Estimated by a model fitted to DFT

estimated r2SCAN predicts that Mo atom at an interstitial site in the 0 charge state in Al2O3 [C2/m] (θ-phase) has a diffusion barrier of 0.49 eV.

ML-estimated r2SCAN predicts that Sb_int in the +1 charge state in ZrO2 (tetragonal) has a migration barrier of 1.22 eV.

ML-predicted r2SCAN gives As in interstitial configuration with charge +5 in YOF (rhombohedral) an activation energy for migration of 2.44 eV.

estimated HSE06 predicts that S_Se–V_Se pair in the +1 charge state in zinc-blende ZnSe has an activation energy for migration of 1.97 eV.